Calculated results with some random noise added

{"compound": "GaP", "space_group": "F4̄3m, No. 216", "system": "diffusion of the Ca_Ga-V_Ga complex, zinc-blende, charge state -4", "method": "approximate HSE06", "remark": "The guest and the vacancy have formal charges of one sign, so they may repel, and be kept together only by the definition; The r2SCAN search in 216 sites also met a path whose top is at only about 1.9 eV", "3D migration barrier [eV]": 2}
{"compound": "Al₂O₃", "space_group": "C2/m, No. 12", "system": "diffusion of interstitial manganese, θ-phase, charge state +2, unpaired electrons: 5", "method": "approximate HSE06", "migration barrier Em in the [0 1 0] direction [eV]": 0.72}